SiGe (21.875% Ge)/SiGe (3.125% Ge) heterojunction, (001) orientation, at the in-plane lattice constant of Ge by ML-HSE06+SOC (remark: this method failed a lab check) => VBO (Si<sub>0.78125</sub>Ge<sub>0.21875</sub> relative to Si<sub>0.96875</sub>Ge<sub>0.03125</sub>) 0.08 eV
crystalline ZrC deposited on a-Al<sub>2</sub>O<sub>3</sub>, interfacial oxygen 2 nm⁻² by ML-r²SCAN (remark: a learned potential made the glass) => unrelaxed work of separation 3.18 J m-2
Ba<sub>3</sub>In<sub>2</sub>Sn<sub>6</sub>O<sub>16</sub> in P2<sub>1</sub>/c by ML-r²SCAN => estimated band-gap energy 1.31 eV
langasite-type Sr<sub>3</sub>Al<sub>3</sub>NbSi<sub>2</sub>O<sub>14</sub> by ML-r²SCAN => effective mass of holes 5.1 m₀